Estimates, from a fitted model

For each compound: ML-estimated fundamental gap [eV]; ML-estimated atomic volume Ω [Å³]; ML-estimated Debye temperature [K]; ML-estimated room-temperature thermal conductivity [W/(m K)]; ML-estimated enthalpy of formation [eV/atom]
CsPbBr$_{2.25}$F$_{0.75}$ (Pnma, #62) is 2.7 35 125 0.29 -1.68
Sr$_{3}$Se$_{3}$FS$_{2.4}$O$_{5.6}$ is 3.1 18.6 259 1.2 -2.04
K$_{3}$NiSb$_{3}$S$_{6}$O$_{25}$ is 3.8 14.2 313 1.8 -1.66
TbFe2Bi0.43Ga0.57O6 is 1.9 11.4 451 2.8 -2.29
K$_{0.92}$Rb$_{0.08}$NbSe$_{2}$O$_{7}$ is 4.0 15.7 299 1.5 -1.77
K$_{6}$Ta$_{3}$NbS$_{22}$ is 1.9 25 199 1.0 -0.99
Rb$_{0.4}$K$_{1.6}$SiCl$_{6}$ is 5.7 27 184 0.73 -1.85
Gd$_{2}$Be$_{2}$Ge$_{0.94}$Se$_{0.06}$O$_{7}$ is 6.0 11.4 515 3.4 -3.16